a-Si0.55Al0.29Sn0.16O1.855 by ML-r²SCAN+rVV10 (remark: a learned potential made the glass) => Young's modulus 82 GPa
HfBa/SiO2 interface by ML-r2SCAN meta-GGA (remark: a learned potential made the glass; this method failed a lab check) => effective work function 2.8 eV
a-Hf0.46W0.25Ga0.22Si0.07O2.14 by ML-r²SCAN+rVV10 (remark: a learned potential made the glass) => Young's modulus 82 GPa
Ba5Zn5In10Cu2Ag3 (Imm2, no. 44) by ML-r2SCAN meta-GGA => shear modulus 21 GPa
Ti3Si(010) surface (Cmcm, no. 63) by ML-r2SCAN meta-GGA => surface energy 2.0 J/m2
single-layer PbI2/Ta (110) by ML-r²SCAN+rVV10 with HSE06 band edges (remark: this method failed a lab check) => electron barrier 1.1 eV
ZnAuTe (I4/mmm) by ML-r²SCAN+rVV10 => formation energy -0.1 eV/atom
SrMnTi(VO4)3 (Cc, no. 9) by ML-r²SCAN+U (remark: without LO-TO splitting) => highest zone-center phonon 991 cm-1